Properties predicted by machine learning for possibly hypothetical materials.

Lu2CI2 (2L) by ML-r2SCAN+rVV10 (remark: this method failed a lab check) → work of separation W_sep 0.25 J/m²
Nd3Y8 (P4/mmm), (203) facet by ML-RPBE → N adsorption energy (RPBE) -2.9 eV
melt-quenched amorphous Fe63B14Co15Ta8 by ML-r2SCAN (remark: a learned potential made the glass; the modulus is about 15% above a fully relaxed glass's) → Young's modulus (Y) 166 GPa
amorphous Mo54B35Al9W2 by ML-r2SCAN (remark: a learned potential made the glass) → energy of formation -0.1 eV/atom
Sr7Al2Ga6Ag2 (P2/m) by ML-r2SCAN → ħω_p 2.5 eV
Mg8SiC7O24 (R-3c) by ML-r2SCAN+U → m_h 9 m_0
PbSbO2F (Cmcm) by ML-r2SCAN+rVV10 → conduction-band effective mass 0.5 m_0
C6H6N4O8 (P-1) by ML-r2SCAN+rVV10 → conduction-band effective mass 7 m_0
glassy 45SiO2–44GeO2–11CaO (mol%) by ML-r2SCAN+rVV10 (remark: a learned potential made the glass) → Young's modulus (Y) 58 GPa
Mg3Sn2Te3W2O18 (C2221) by ML-r2SCAN → ion-clamped dielectric constant (r²SCAN) 4.3
ScSb3Te6 (R-3m) by ML-r2SCAN+D4 → K_0 27 GPa
La2Ru3Sn5 (Ibam), (101) facet by ML-r2SCAN → electron work function 3.9 eV
rhodium containing dissolved boron at 650 kelvin by ML-r2SCAN → grain boundary segregation free energy -1.2 eV
rock-salt BeS by ML-HSEsol → estimated energy gap 2.1 eV
melt-quenched amorphous Co79Zr14B7 by ML-r2SCAN (remark: a learned potential made the glass; the modulus is about 15% above a fully relaxed glass's) → Young's modulus (Y) 142 GPa
Cs2K3Na5Sr10As30Ru30 (Cm), (100) facet by ML-r2SCAN+rVV10 → electron work function 2.2 eV